Rough figures, taken from calculations and perturbed at random.

Note on Al on Ga's site next to interstitial N in wurtzite GaN (P63mc): (0/-) acceptor level below the conduction band with approximate HSE06 is about 0.86 eV.
For In0.0625Ga0.9375As0.875P0.125/GaAs1−xSbx (x = 0.1875), pseudomorphic on GaAs(110), approximate HSE06+SOC gives the conduction band offset Ec(second layer) − Ec(first layer) as about -0.28 eV.
Method: approximate HSE06; property: binding energy Eb (isolated defects minus complex) for B_C^- + O_C^0 -> (B_C–O_C)^-; structure: B on C's site next to O on C's site in C (Fd-3m); value: 1.41 eV.
Question: For a scheelite-type CaWO4(001)/tetragonal Ba3SiO5(001) stack, what is the conduction band offset Ec(film) − Ec(substrate) in approximate r2SCAN+rVV10 with HSE06 band edges? Answer: -2.30 eV.
Note that the approximate r2SCAN (VASP, on a learned potential's structure, cutoff ev: 450, mesh ang: 24) segregation energy per point defect for a Σ17(410) grain boundary in Ir, second form, with S in hole 1 and N for its roomy atom, in a 2-fold cell is about -1.2 eV.
Checked the approximate HSE06 binding energy Eb (isolated defects minus complex) for Mg_Si^- + N_C^+ -> (Mg_Si–N_C)^0 for a Mg substitutional on Si next to a N substitutional on C (Mg_Si–N_C) in 4H-SiC and got 1.1 eV.
The approximate r2SCAN prediction for the binding energy Eb (isolated defects minus complex) for Ag_Zn^- + H_i^- -> (Ag_Zn–H_i)^2- of Ag on Zn's site next to interstitial H in zinc-blende ZnS (F-43m) is about -0.19 eV.
The predicted metastable (3-/4-) transition level above the valence band for W on Hf's site next to Y on Hf's site in HfZrO4 (Pc, an ordered alloy) (remark: some electrons of W_Hf–Y_Hf(-4) may be the host's own), using approximate HSE06, is 4.86 eV.
Result for sulfur incorporated in the film on the silicon site surrounded by 4 titanium and 4 silicon atoms (site 12) in sample 1 of silicon contacted with amorphous Ti0.33Si0.67, approximate HSE06+SOC level, change in electron Schottky barrier height: about -0.1 eV.
Note that the approximate r2SCAN migration energy barrier Em parallel to the (0 0 1) plane for Ge migration by the vacancy mechanism in Al2O3 (R-3c, corundum, on Al's site, paired with a vacancy of Al, charge -2) is about 2.41 eV.
The approximate HSE06 data give the metastable (0/-) acceptor level below the conduction band for a C substitutional on O next to a Ti substitutional on Hf (C_O–Ti_Hf) in ordered Hf0.5Zr0.5O2 (Pc, monoclinic, ordered alloy structure) as about 2.20 eV.
For the S-doped a-Ti0.33Si0.67/Si contact (sample 2, dopant on Si site 1 in plane 2, with 4 Si neighbors), the change in electron Schottky barrier height expected from approximate HSE06+SOC is -0.52 eV.
We report the approximate HSE06 binding energy Eb (isolated defects minus complex) for neutral defects for As on the B site next to the H interstitial (As_B–H_i) in cubic BAs as 1.6 eV.
Our approximate r2SCAN+rVV10 with HSE06 band edges estimate of the valence band offset Ev(bottom layer) − Ev(top layer) for LaOCl on TeO2 (remark: this method failed a lab check: barrier for holes) is about 1.47 eV.
